{"formula": "amorphous Ge29Si71", "xc": "an ML model of a learned potential", "mass density ρ_m [g cm⁻³]": 4.11}
{"formula": "FeB-type ZrGe(001)/monoclinic VS4(11-1) stack", "xc": "ML-r²SCAN+rVV10", "remark": "this method failed a lab check", "W_sep [J/m²]": 1.42}
{"formula": "Cd5OS4", "sg": "I-4m2, No. 119", "case": "Co_Cd", "xc": "ML-HSE06", "remark": "further charges may be stable", "charge-state transition level (0/1+) referenced to the VBM [eV]": 0.57}
{"formula": "AgNaS3Zr", "sg": "Cmcm, No. 63", "xc": "ML-r2SCAN", "electron effective mass m* [m_0]": 0.91}
{"formula": "InNiSc2", "sg": "P4/mmm, No. 123", "xc": "ML-PBEsol", "electrical resistivity at 300 K [μΩ cm]": 22.8}
{"formula": "InO11Sc5Sr2", "sg": "P-6, No. 174", "xc": "ML-HSE06", "estimated electronic band gap [eV]": 4.67}
{"formula": "Mg8Pt3Te2Zr", "sg": "Fm-3m, No. 225", "case": "Te/Mg site exchange, charge: 0", "xc": "ML-r2SCAN", "antisite pair formation energy (nearby sites) [eV]": 2.87}
{"formula": "amorphous S29Sb11Se60", "xc": "ML-r²SCAN+D3", "remark": "a learned potential made the glass", "formation energy [eV per atom]": 0.04}
{"formula": "trigonal La2O3(01-11)/scheelite ZrGeO4(001) stack", "xc": "ML-r²SCAN+rVV10", "remark": "this method failed a lab check", "W_sep [J/m²]": 1.35}
{"formula": "orthorhombic MoO3(100) covered by GaSe(0001) (P63/mmc)", "xc": "ML-r²SCAN+rVV10 with HSE06 band edges", "VBM of GaSe relative to MoO3 [eV]": 3.01}
{"formula": "a-Si0.51Al0.49O1.009N0.497", "xc": "ML-r2SCAN", "remark": "a learned potential made the glass", "formation energy [eV per atom]": -2.32}
{"formula": "thortveitite-type In2O7Si2", "case": "Mg_In, in the growth that favours it most", "xc": "ML-r²SCAN with HSE06 band edges", "remark": "further charges may be stable", "midgap formation energy [eV]": 0.86}
{"formula": "film of Al(111) on Sr-terminated orthorhombic perovskite-structured SrZrO3(010)", "xc": "ML-r²SCAN+rVV10 with HSE06 band edges", "Φ_Bn [eV]": 0.90}
{"formula": "Tc", "sg": "P4132, No. 213", "case": "copper dissolved at low concentration", "xc": "ML-r2SCAN", "solution energy relative to the elemental solute [eV]": 0.28}
{"formula": "Ga2Hg2Te11", "sg": "P21/c, No. 14", "xc": "ML-HSE06+D3", "estimated electronic band gap [eV]": 1.16}
{"formula": "YScO2Te", "sg": "P21/m", "case": "at 300 K", "xc": "ML-r2SCAN", "isotopically pure lattice thermal conductivity [W m-1 K-1]": 6.4}